Machine-learning estimates, not calculations

2H-MoS<sub>2</sub> (P6<sub>3</sub>/mmc, No. 194), F<sub>S</sub>-Re<sub>Mo</sub> associate by surrogate HSE06 hybrid DFT (remark: shallow levels aren't counted) -> ε(+/0) − E<sub>v</sub> 0.53 eV
α-Al<sub>2</sub>O<sub>3</sub>, Br<sub>O</sub>-Y<sub>Al</sub> associate by ML-estimated HSE06 hybrid DFT -> pairing energy (Fermi energy at the conduction band edge, isolated defects minus complex) 0.5 eV
Si2N2O (Cmc21), Ca on Si's site next to Re on Si's site by surrogate HSE06 hybrid DFT (remark: shallow levels aren't counted) -> ε(2-/3-) − E<sub>v</sub> 6 eV
wurtzite GaN (P6<sub>3</sub>mc, No. 186), Ru<sub>i</sub> migration, 1+ charge state by ML-estimated HSE06 hybrid DFT -> migration barrier 1.59 eV
ZrSiO4 (I41/amd), Fe on Si's site next to In on Zr's site by ML-estimated HSE06 hybrid DFT -> pairing energy (Fe<sub>Si</sub><sup>-</sup> + In<sub>Zr</sub><sup>-</sup> -> (Fe<sub>Si</sub>-In<sub>Zr</sub>)<sup>2-</sup>, isolated defects minus complex) -0.23 eV
hafnium oxide (HfO<sub>2</sub>) (Pca2<sub>1</sub>, No. 29), pair made of a vanadium interstitial and a vanadium interstitial by ML-estimated HSE06 hybrid DFT -> pairing energy (vanadium<sub>i</sub><sup>2+</sup> + vanadium<sub>i</sub><sup>2+</sup> -> (vanadium<sub>i</sub>-vanadium<sub>i</sub>)<sup>4+</sup>, isolated defects minus complex) -0.39 eV
CuAu-I ordered In<sub>0.5</sub>Ga<sub>0.5</sub>As (P-4m2, No. 115), K<sub>In</sub>-V<sub>In</sub> associate, long-range-ordered alloy by ML-predicted HSE06 hybrid DFT -> pairing energy (K<sub>In</sub><sup>0</sup> + V<sub>In</sub><sup>-</sup> -> (K<sub>In</sub>-V<sub>In</sub>)<sup>-</sup>, isolated defects minus complex) 1.25 eV
4H-SiC (P6<sub>3</sub>mc, No. 186), N–vacancy pair moving on the Si sublattice, 2+ charge state by ML-r2SCAN meta-GGA -> migration barrier 6.81 eV
rhombohedral LaAlO3 (R-3c), Zn on Al's site next to a vacancy of La by ML-HSE06 hybrid DFT (remark: shallow levels aren't counted) -> E<sub>c</sub> − ε(-/2-) 4.64 eV
hexagonal La<sub>2</sub>O<sub>3</sub> (P-3m1, No. 164), Cd<sub>La</sub>-Ge<sub>La</sub> associate by estimated HSE06 hybrid DFT -> pairing energy (Cd<sub>La</sub><sup>-</sup> + Ge<sub>La</sub><sup>3-</sup> -> (Cd<sub>La</sub>-Ge<sub>La</sub>)<sup>4-</sup>, isolated defects minus complex) 0.02 eV
LiTaO3 (R3c), Fe migration by the interstitial mechanism, rhombohedral, charge +3 by estimated HSE06 hybrid DFT -> migration barrier 1.94 eV
rutile SnO2 (P42/mnm), Mo on Sn's site next to P on O's site by ML-HSE06 hybrid DFT -> pairing energy (Mo<sub>Sn</sub><sup>+</sup> + P<sub>O</sub><sup>0</sup> -> (Mo<sub>Sn</sub>-P<sub>O</sub>)<sup>+</sup>, isolated defects minus complex) 1.58 eV
zinc-blende GaSb (F-43m, No. 216), Mg<sub>Ga</sub>-Cr<sub>i</sub> associate by surrogate HSE06 hybrid DFT (remark: shallow levels aren't counted) -> ε(+/0) − E<sub>v</sub> 0.26 eV
zinc-blende GaAs (F-43m, No. 216), Cl<sub>As</sub>-Cu<sub>Ga</sub> associate by surrogate HSE06 hybrid DFT -> pairing energy (Fermi energy at the valence band edge, isolated defects minus complex) 1.14 eV
diamond cubic Si (Fd-3m, No. 227), As<sub>Si</sub>-Cu<sub>i</sub> associate by surrogate HSE06 hybrid DFT -> pairing energy (As<sub>Si</sub><sup>+</sup> + Cu<sub>i</sub><sup>0</sup> + e⁻ -> (As<sub>Si</sub>-Cu<sub>i</sub>)<sup>0</sup>, isolated defects minus complex) 0.43 eV
zinc-blende BN, pair made of a Ti dopant on a B site and a vanadium interstitial by ML-HSE06 hybrid DFT (remark: shallow levels aren't counted) -> ε(2+/+) − E<sub>v</sub> 2.75 eV